Neural-network predictions.

With ML-r2SCAN meta-GGA, we obtain for Sr$_2$Zn$_3$Bi$_{12}$Pt$_5$ (space group #35) a solar energy absorption of an opaque layer of 39.7 %.

With ML-r²SCAN shifted to the HSE06 gap, we obtain for SrFeNF (space group #129) an absorption threshold for vertical transitions at α = 1 μm⁻¹ of 1.94 eV.

Calculations on GaRuP (space group I-4) with ML-r2SCAN meta-GGA yield a ħω_p,min of 1.43 eV.

Calculations on BaCa$_2$HfCuO$_{10}$ (space group #12) with ML-r²SCAN+U shifted to the HSE06 gap yield a predicted absorption threshold measured from the band-gap energy of 0.102 eV.

Calculations on C₁₁H₈AgN₅O₃ (space group No. 2) with ML-r²SCAN with spin–orbit coupling yield a valence-band spin-splitting coefficient α of 0.0000 eV Å.

Calculations on a film of Os(0001) on CdF$_2$(111) with ML-r²SCAN+rVV10 (remark: this method failed a lab check) yield an adhesion energy W$_{ad}$ (capped at twice the metal's surface energy) of 0.95 J/m².

With ML-HSE06 hybrid DFT, we obtain for CsNaMgSeS (space group #67) a predicted band gap including spin-orbit coupling of 3.58 eV.

With ML-r2SCAN meta-GGA, we obtain for Mg5Zn2 (space group R-3m) a solar energy absorption of an opaque layer of 17.4 %.

Calculations on glassy Se-Sb-In (12 at.% Sb and 11 at.% In, balance Se) with ML-r²SCAN+rVV10 (remark: a learned potential made the glass) yield an average atomic coordination of 2.7.

With ML-r²SCAN+rVV10 shifted to the HSE06 gap, we obtain for LaHo$_3$Se$_6$ (space group #11) a static electronic birefringence of 0.034.

With ML-r2SCAN meta-GGA, we obtain for CaPt$_2$Al$_{10}$ (space group #63) a R(633 nm) of 66.8 %.

Calculations on Y2MnC4 (space group Ibam) with ML-r2SCAN meta-GGA yield an unsigned degree of spin polarisation at E$_F$ of 0.2 %.